Throughout this document, values are a machine-learned model's estimates of what the named functional would produce, not calculations or measurements. Some random noise has been added.

Modelling Ge (Fd-3m) with one Bi atom in place of a host Ge atom sitting right next to the B interstitial with ML-HSE06, one finds that the binding energy (cost of moving the two defects far apart, all species neutral) is 0.7 eV.
The table lists the ML-r2SCAN relaxed separation work (lower of the values for leaving the impurity on the film or on the substrate) for Au(111) on Nb2O5(111) (B-type pentoxide structure) with H at 5.0 atoms per nm² between them (remark: not checked against measurements) as 0.2 J/m2.
For one Ga atom in place of a host Si atom directly beside vanadium on the Si sublattice in SiGe, ordered as zinc blende (the real alloy is random), the complex binding energy (sum of the two neutral formation energies minus that of the neutral pair) expected from ML-HSE06 is about 1.1 eV.
ML-HSE06 binding energy for the nearest-neighbour pair of substitutional Ru on the Ge site and a single Li interstitial in Ge (Fd-3m) (remark: all defects neutral): 0.9 eV.
Our ML-r2SCAN estimate of the relaxed interfacial work of separation for a film of Cr(110) on B-type pentoxide-type Ta2O5(111) with H at a dose of 1.0e15 cm^-2 at the interface (remark: not checked against measurements) is about 0.6 J/m2.
Here the complex binding energy (sum of the two neutral formation energies minus that of the neutral pair) for the Pd_i defect immediately neighbouring a single Sc interstitial in bulk 2H-MoS2 is given by ML-HSE06 as 0.9 eV.
The entry for the In(101)/α-cristobalite-type SiO2(101) interface after the addition of 0.56 ML of Zr (remark: not checked against measurements) records the ML-r2SCAN interfacial work of separation as 0.2 J/m2.
Density functional theory with ML-r2SCAN puts the relaxed interfacial work of separation for Ir(111) on baddeleyite-type HfO2(111) with 1/4 ML of Cr between them (remark: not checked against measurements) at 1.12 J/m2.
For a film of Pd(001) on B-ended Mo2B(001) (CuAl2 structure) with an amount of F equivalent to 1/4 ML at the interface (remark: this method has passed no lab check, and failed one on pairs that react), the film-substrate work of separation (including relaxation, with the impurity remaining on the surface where it is more stable) expected from ML-r2SCAN+rVV10 is 3.0 J/m2.
In this work, the trapping energy (energy released when the neutral cluster binds one more neutral interstitial) for an extra Hf atom between lattice sites bound to the dopant-decorated vacancy As3V in Si (Fd-3m) at the ML-HSE06 level is about 2.43 eV.
